- Pnma SrNbO3(010) on Immm RbO(001): ML-r2SCAN+rVV10 (remark: this method failed a lab check) work of separation W_sep 0.57 J m-2
- SnO2-Al2O3 glass (molar ratio 71.8:28.2): ML-r²SCAN (remark: a learned potential made the glass) low-frequency dielectric constant 12.4
- Ca2BiF (P21/c), Sr on Ca's site: ML-r2SCAN+rVV10 with HSE06 band edges (remark: further charges may be stable) (+1/0) defect level above the top of the valence band 0.01 eV
- Fe56N28Co16 glass: ML-r²SCAN (remark: a learned potential made the glass; the modulus is about 15% above a fully relaxed glass's) E-modulus 152 GPa
- Si0.75Ge0.25/Si0.5625Ge0.4375 on Si0.75Ge0.25(001): ML-HSE06+SOC (remark: this method failed a lab check) valence-band offset (Si0.75Ge0.25 minus Si0.5625Ge0.4375) -0.18 eV
- junction between GaAs and Al0.4375In0.5625P, pseudomorphic on ZnSe(001): ML-HSE06+SOC (remark: this method failed a lab check) valence-band offset (GaAs minus In0.5625Al0.4375P) 0.70 eV
- Ag(001) on Al2SiO5(101) (andalusite structure): ML-r2SCAN+rVV10 (remark: this method failed a lab check) work of separation W_sep 0.60 J m-2
- YSb/AlN(0001) contact: ML-r²SCAN specific interface energy γi 1.56 J m-2
- CaSi/CdSe(10-10) contact: ML-r²SCAN specific interface energy γi -1.59 J m-2
- Ti3Zn3Cu4TcGe (#156): ML-r²SCAN E_form -0.23 eV/atom
- cubic CsK2Sb, Sn substitutional on Sb (Sn_Sb): ML-HSE06 (remark: further charges may be stable) (0/-1) defect level above the top of the valence band 1.12 eV
- Bi2Se3 (#166), neutral vacancy on the Se sublattice (V_Se), Se-rich conditions: ML-r2SCAN+rVV10 defect formation enthalpy ΔHf 1.90 eV
- Cs3MgH5 (#140): ML-r²SCAN (remark: without LO-TO splitting) maximum zone-center phonon frequency (no LO-TO splitting) 1336 1/cm
- ordered LiMg0.6Cd0.4AlSe3 (#19): ML-DD-RSH-CAM with spin-orbit coupling estimated bandgap 4.14 eV
- Y2SnTe4 (#12): ML-r2SCAN+rVV10 bulk modulus 33.8 GPa
- LaYInGaO6 (Cmc21): an ML model of an optimally tuned hybrid with spin-orbit coupling estimated bandgap 4.98 eV
- Ir on 4H-SiC(000-1): ML-r2SCAN with HSE06 band edges (remark: this method failed a lab check) n-type barrier height 1.08 eV
- KGeSb (#186): ML-HSE06 estimated bandgap 0.75 eV
- rhombohedral Al2O3(0001) contacted by ThTe(110): ML-r2SCAN+rVV10 with HSE06 band edges (remark: this method failed a lab check) n-type barrier height 3.17 eV
- Pr2O2Te(103) covered by BaTi2O5(10-1): ML-r2SCAN+rVV10 with HSE06 band edges (remark: 4f levels left out) valence-band offset (BaTi2O5 minus Pr2O2Te) -2.41 eV
- AgLaP2Se6 (#163): ML-r2SCAN and r2SCAN+rVV10 ε(0) 11.7
- Ho2Co2SnC (#71): ML-r²SCAN plasma energy 2.22 eV
- RbScZn4CdTe7 (#2): ML-r2SCAN+rVV10, without spin-orbit coupling, averaged at 300 K, over all directions average effective mass of holes 0.63 m₀
- Li2PdO2 (Immm), O vacancy: ML-HSE06 (remark: further charges may be stable) (+1/0) defect level above the top of the valence band 0.59 eV
- Sr2Sn(101) contacted by CrO2(110): ML-r2SCAN+rVV10 with HSE06 band edges (remark: this method failed a lab check) n-type barrier height 0.63 eV
- Sr3CaAu (#8): ML-PBEsol+SOC electrical resistivity at 300 K 51 uOhm cm
- cubic CdSe(110) contacted by Nb3Te(100): ML-r2SCAN+rVV10 with HSE06 band edges (remark: this method failed a lab check) n-type barrier height -0.17 eV
- S51Se33As16 glass: ML-r2SCAN+D3 (remark: a learned potential made the glass) estimated gap without tail states 1.93 eV
- MgZr2Ni2P5 (I4/mmm): ML-r²SCAN E_form -0.89 eV/atom
- antifluorite-type Li2O(111)–Ca(111) interface: ML-r2SCAN+rVV10 (remark: this method failed a lab check) work of separation W_sep 0.30 J m-2
- Fe2P-type Pd2Si(11−21)–Ni(111) interface: ML-r2SCAN+rVV10 (remark: this method failed a lab check) work of separation W_sep 3.62 J m-2
- V3Rh on 6H-SiC(0001): ML-r²SCAN specific interface energy γi 1.74 J m-2